Estimates, from a fitted model

Columns: ML-estimated volume per atom [Å³]; ML-estimated formation enthalpy per atom [eV/atom]; ML-estimated bulk modulus [GPa]
CdCuH8Br4O4: 14.25 -0.94 21.1
Li2Pb4S2O11: 14.28 -1.62 43.0
Sr6Co(CO2)2O3: 16.45 -2.36 76
PH5C2O2F6: 10.40 -1.55 11.6
Rb8Rh5H15 (rubidium rhodium hydride): 19.67 -0.27 17.2
Cr3H18C4Se6N2O22: 10.97 -0.99 26.5
Na2Ga2B2O7: 12.24 -2.42 59
ZnF8O4Cl2 (C2/m): 13.89 -1.14 15.3
Mg2Zn2Ge3 (magnesium zinc germanide): 19.18 -0.15 62
C5H6O4NSCl: 11.28 -0.41 11.7
TbSi4Co4: 13.43 -0.61 168
Ba2V3Se5O18 (Pnma): 14.74 -1.87 43.0
H8C5PN4O (P2_1/c): 10.14 -0.15 11.2
Ag6Ge4PdO4: 16.06 -0.57 73
Nb2As0.53CSe0.47: 14.37 -0.79 199
intermetallic Ca3LaMn: 36.2 -0.03 24.5
Ce9Mg2Ta5Co2O30: 12.75 -3.38 158
F5H2K3O5SeZr: 14.88 -2.36 28.6
KAs0.97Sb0.03S2: 27.5 -0.73 15.7
Ti3ZnBrO6F: 13.60 -2.90 95
Bi2Te3S3F12 (P2_1/c): 19.26 -1.69 20.8
YRh9Fe4Si6 (yttrium rhodium iron silicide) (P4_2/nmc): 13.68 -0.72 215
Ag7Sb4: 20.7 0.01 71
HfCu6BrS8: 19.23 -0.58 65
Te2O4Cl5: 23.2 -0.68 11.8
CsLiNbOF5: 16.23 -3.17 23.6
SbV2: 16.26 -0.23 116
Ho2Au5Cl21: 27.6 -0.96 13.3
H9C11SN2Cl: 11.13 0.04 12.3
KNbZn4O7 (potassium niobium zinc oxide): 13.20 -2.13 97
K2NiPO4F (P2_1/c): 13.98 -2.41 56
MnGeC5N3O5: 17.95 -0.66 28.7